Predictions of a model fitted to DFT for known or invented materials

Compound & Symmetry & System & Functional & Remark & Ionization potential [eV] \\
\hline
ScGaAl2O6 & Pna21 & (320) surface plane, from the bulk band edges & ML-r2SCAN & - & 7.63 \\
NaGaAs2O7 & C2/m & (131) surface plane, from the bulk band edges & ML-r2SCAN & - & 8.28 \\
Sr3ScFeO6 & R-3c & (01-12) surface plane, from the bulk band edges & ML-r2SCAN & - & 3.86 \\
Na2YNpNiS2O11 & C2/c & (201) surface, from the bulk band edges & ML-r2SCAN & - & 4.13 \\
KAc15Si7C7N14O30 & P-1 & (10-1) surface plane, from the bulk band edges & ML-HSE06 & - & 5.26 \\
HfTiO4 & I41md & (110) surface, from the bulk band edges & ML-HSE06 & - & 8.46 \\
Hf2TiN4 & R-3m & (10-11) surface plane, from the bulk band edges & ML-r2SCAN & - & 4.96 \\
In2S3 & R-3c & (01-12) surface plane, from the bulk band edges & ML-HSE06 & - & 6.68 \\
Ca2Pu3O8 & C2/m & (110) surface plane, from the bulk band edges & ML-HSE06 & - & 5.39 \\
MgCd3O4 & P-43m & (100) surface plane, from the bulk band edges & ML-HSE06 & - & 6.08 \\
α-hexacelsian (BaAl2Si2O8) & - & (0001) surface plane, from the bulk band edges & ML-HSE06 & - & 6.13 \\
Ca(BF4)2 & C2/m & (010) surface, from the bulk band edges & ML-r2SCAN & - & 10.29 \\
Lu4Cu4O9 & P21/m & (201) surface plane, from the bulk band edges & ML-HSE06 & - & 5.63 \\
LiInSe2 & R3c & (11-20) surface plane, from the bulk band edges & ML-HSE06 & - & 6.40 \\
LiInCr2O8·2H2O & P-1 & (001) surface plane, from the bulk band edges & ML-HSE06 & - & 8.71 \\
YMnO2(BO3) & P-1 & (010) surface plane, from the bulk band edges & ML-HSE06 & - & 7.91 \\
CsRbKH3 & P21/m & (001) surface plane, from the bulk band edges & ML-r2SCAN & - & 3.24 \\
LiTaF6 & R-3 & (01-12) surface plane, from the bulk band edges & ML-r2SCAN & - & 10.95 \\
CaAcAl3O7 & P21 & (10-1) surface plane, from the bulk band edges & ML-r2SCAN & - & 6.88 \\
Pr6RuBr10 & P-1 & (010) surface plane, from the bulk band edges & ML-r2SCAN+rVV10 & 4f levels left out & 3.92 \\
BaMnPF & P4/nmm & (102) surface plane, from the bulk band edges & ML-HSE06 & - & 3.79 \\
BaMgF4 & Cmcm & (110) surface plane, from the bulk band edges & ML-r2SCAN & - & 7.70 \\
Ca3AlHO4 & I4/mcm & (100) surface plane, from the bulk band edges & ML-r2SCAN & - & 3.50 \\
CrF3 & R-3c & (11-20) surface, from the bulk band edges & ML-HSE06 & - & 10.46 \\
C12H32N2O9 & C2 & (100) surface plane, from the bulk band edges & ML-HSE06 & - & 6.26 \\
CaIn2SnO6 & R3 & (01-12) surface plane, from the bulk band edges & ML-r2SCAN+U & - & 6.23 \\
FrLiCdO2 & Fmm2 & (11-1) surface plane, from the bulk band edges & ML-HSE06 & - & 4.15 \\
Cu3Cr4(PO4)6 & P-1 & (001) surface plane, from the bulk band edges & ML-r2SCAN+U & - & 6.58 \\
SrSb2O4 & C2 & (100) surface plane, from the bulk band edges & ML-HSE06 & - & 5.92 \\
CaIn2GeSe3S2 & Pmc21 & (110) surface plane, from the bulk band edges & ML-HSE06 & - & 5.84 \\
SeO2 & P41212 & (101) surface plane, from the bulk band edges & ML-HSE06 & - & 7.93 \\
NF3 & Fd-3 & (100) surface plane, from the bulk band edges & ML-r2SCAN & - & 9.39 \\